Estimates, from a fitted model

# ML-estimated ionization energy [eV]; ML-estimated band gap energy [eV]
Pb1 S2 is 5.1 1.08
K$_{0.6}$Rb$_{0.4}$I is 6.6 5.71
hexagonal Zn$_{0.8}$Sn$_{1.2}$N$_{2}$ (P6$_{3}$mc, no. 186) is 5.7 1.45
Ga0.0612Ni0.9588O2 is 7.7 1.03
Ba3Zr2Fe3Bi3S16 is 5.5 0.82
Cs2 Na1 Sb1 is 2.1 1.00
Zn$_{1.03}$Sn$_{0.97}$N$_{2}$ is 5.9 1.32
Zn1.2Sn0.8N2 is 5.5 1.48